Machine-learning estimates for possibly hypothetical materials (not simulated directly):

## monoclinic NbOPSc3 (space group P21/m, no. 11)
ML-r2SCAN results
optical dielectric constant (imaginary part, 633 nm): 16

## orthorhombic As7BaNi5Sc3 (space group Pnma, no. 62)
ML-r2SCAN results
optical dielectric constant (imaginary part, 633 nm): 17

## orthorhombic Ga2RhTb (space group Immm, no. 71)
ML-r2SCAN results
optical dielectric constant (imaginary part, 633 nm): 17

## Ca3Y3Mg2Cu7Ag8 (space group Pm)
ML-r2SCAN results
optical dielectric constant (imaginary part, 633 nm): 10

## monoclinic Ir2Mg9Si4Sn2ThY9 (space group Pm, no. 6)
ML-r2SCAN results
optical dielectric constant (imaginary part, 633 nm): 21

## cubic Cu15Ge4 (space group I-43d, no. 220)
ML-r2SCAN results
optical dielectric constant (imaginary part, 633 nm): 20

## V12WN3 (space group P-1)
ML-r2SCAN results
optical dielectric constant (imaginary part, 633 nm): 30

## orthorhombic La3MgSb (space group Cmmm, no. 65)
ML-r2SCAN+rVV10 results
optical dielectric constant (imaginary part, 633 nm): 16

## monoclinic AuLa2Pd (space group P21/m, no. 11)
ML-r2SCAN results
optical dielectric constant (imaginary part, 633 nm): 12

## monoclinic Ba2GeZn7 (space group P21/m, no. 11)
ML-r2SCAN results
optical dielectric constant (imaginary part, 633 nm): 19

## Ba5Pt6Sn (space group Cmmm)
ML-r2SCAN results
optical dielectric constant (imaginary part, 633 nm): 15

## trigonal Au11Ir14Mn7Pt2 (space group P3m1, no. 156)
ML-r2SCAN results
optical dielectric constant (imaginary part, 633 nm): 26

## hexagonal Ca3Ga3Ge2Ir (space group P-62m, no. 189)
ML-r2SCAN results
optical dielectric constant (imaginary part, 633 nm): 21

## rhombohedral GaMg4Pd2Zn (space group R-3m, no. 166)
ML-r2SCAN results
optical dielectric constant (imaginary part, 633 nm): 16

## tetragonal Sc2Te (space group I4/mmm, no. 139)
ML-r2SCAN+rVV10 results
optical dielectric constant (imaginary part, 633 nm): 10

## MgRhPtSn (space group I-4m2)
ML-r2SCAN results
optical dielectric constant (imaginary part, 633 nm): 14

## monoclinic Al3Ba3Bi16Mg14 (space group C2/m, no. 12)
ML-r2SCAN+rVV10 results
optical dielectric constant (imaginary part, 633 nm): 12

## orthorhombic Be3Ce5In18La10 (space group Immm, no. 71)
ML-r2SCAN results
optical dielectric constant (imaginary part, 633 nm): 23

## orthorhombic Ga3La3Pd2 (space group Cmcm, no. 63)
ML-r2SCAN results
optical dielectric constant (imaginary part, 633 nm): 16

## orthorhombic Al5CoZr6 (space group Cmmm, no. 65)
ML-r2SCAN results
optical dielectric constant (imaginary part, 633 nm): 24

## Sn2Co4AsP3 (space group P-4m2)
ML-r2SCAN results
optical dielectric constant (imaginary part, 633 nm): 21

## orthorhombic Fe2Ge9Y3 (space group Immm, no. 71)
ML-r2SCAN results
optical dielectric constant (imaginary part, 633 nm): 26

## rhombohedral Al4LaSr2Zn (space group R-3m, no. 166)
ML-r2SCAN results
optical dielectric constant (imaginary part, 633 nm): 24

## monoclinic Ba3Bi9La4Ni6Sn (space group P2/m, no. 10)
ML-r2SCAN+rVV10 results
optical dielectric constant (imaginary part, 633 nm): 15

## monoclinic Ag4Au2Sn (space group C2/m, no. 12)
ML-r2SCAN results
optical dielectric constant (imaginary part, 633 nm): 17

## hexagonal As3CoGe2Sc3 (space group P-62m, no. 189)
ML-r2SCAN results
optical dielectric constant (imaginary part, 633 nm): 19

## Zr2Au2Al (space group C2/c)
ML-r2SCAN results
optical dielectric constant (imaginary part, 633 nm): 19

## IrNiGe4 (space group C2/m)
ML-r2SCAN results
optical dielectric constant (imaginary part, 633 nm): 25

## orthorhombic InLa8Mn2 (space group Immm, no. 71)
ML-r2SCAN results
optical dielectric constant (imaginary part, 633 nm): 23

## RhZn3As3 (space group P1)
ML-r2SCAN+rVV10 results
optical dielectric constant (imaginary part, 633 nm): 16

## rhombohedral Cu2PtSc (space group R3m, no. 160)
ML-r2SCAN results
optical dielectric constant (imaginary part, 633 nm): 15

## tetragonal In3IrZr4 (space group P4/mmm, no. 123)
ML-r2SCAN results
optical dielectric constant (imaginary part, 633 nm): 18